Rough figures, taken from calculations and perturbed at random

{"compound": "Si", "space_group": "Fd-3m", "system": "Na(i) with charge +1, diamond-cubic", "method": "approximate r2SCAN", "migration barrier (in all three dimensions) [eV]": 1.78}
{"compound": "LaAlO3", "space_group": "R-3c", "system": "interstitial tin diffusion, rhombohedral, charge 0", "method": "approximate r2SCAN", "remark": "r2SCAN's barrier changed by -0.60 eV from the smaller supercell to the larger, so it may not be converged in the cell's size", "diffusion barrier (in all three dimensions) [eV]": 2.36}
{"compound": "MoS2", "space_group": "P63/mmc", "system": "vacancy-mediated Se_S (V_S partner) carrying total charge 0, bulk 2H", "method": "approximate r2SCAN", "remark": "At the highest saddle the closed shell isn't the lowest electronic state; If the spin changes on the way, to 2 unpaired electrons, the barrier in r2SCAN could be as low as 2.49 eV; If the spin changes on the way, to 2 unpaired electrons, the barrier in HSE06 could be as low as 2.41 eV", "migration barrier (within the (0 0 1) plane) [eV]": 2.17}
{"compound": "β-Si3N4", "system": "Ag(i)(0), unpaired electrons: 1", "method": "approximate r2SCAN", "energy barrier for diffusion (excluding formation) (along [0 0 1]) [eV]": 0.35}